Rough figures, taken from calculations and perturbed at random

* bixbyite In2O3, Ca on In's site: approximate HSE06 ε(0/-1) − E_V 0.53 eV
* sapphire (Al2O3), single Zr atom replacing Al directly beside Ge occupying one Al site: approximate HSE06 0/-1 level, VBM-referenced 7.57 eV
* monoclinic HfO2, Sr on Hf's site next to interstitial F: approximate HSE06 (remark: Sr_Hf–F_i(0) can rearrange into a lower defect; the host may rearrange around Sr_Hf–F_i(0); Sr_Hf–F_i(-1) can rearrange into a lower defect; the host may rearrange around Sr_Hf–F_i(-1); Sr_Hf–F_i can rearrange into a lower defect) transition level above valence band (0/-1) 1.38 eV
* rock-salt MgO, substitutional F on the O sublattice paired with substitutional Ti on the Mg sublattice: approximate HSE06 position of the +1/0 level above the VBM 6.22 eV
* zinc-blende BAs, vacant As site: approximate HSE06 (remark: v_As(+1) can rearrange into a lower defect; v_As(0) can rearrange into a lower defect) thermodynamic +1/0 level above the valence band 1.16 eV
* HfZrO4 (Pc), Sc on the Hf site next to W substituting for Hf, an ordered alloy: approximate HSE06 E(+2/+1) − E_VBM 0.5 eV
* diamond (C), C vacancy: approximate HSE06 transition level for 0/-1 relative to the VBM 2.11 eV
* monoclinic Ga2O3, nearest-neighbour configuration of Be substituting for Ga and one Zn atom in place of a host Ga atom: approximate HSE06 0/-1 level relative to the VBM 1.41 eV